* HfCoPtZn (space group I-4m2): ML-r²SCAN net moment 0.000 μB/atom
* RhPtAl (space group Cmcm): ML-HSE net moment 0.000 μB/atom
* SnAl (space group P4_2/mmc): ML-r²SCAN net moment 0.000 μB/atom
* Hf3V2Au4Zn (space group R3m): ML-r²SCAN net moment 0.000 μB/atom
* Re3Sc5 (space group Cmmm): ML-r²SCAN net moment 0.001 μB/atom
* Ti2AsS (space group P-6m2): ML-r²SCAN+rVV10 net moment 0.000 μB/atom
* Y12IrRu3O24 (space group Ama2): ML-r²SCAN net moment 0.045 μB/atom
* SrPbNiMoO6 (space group I-4): ML-r²SCAN net moment 0.000 μB/atom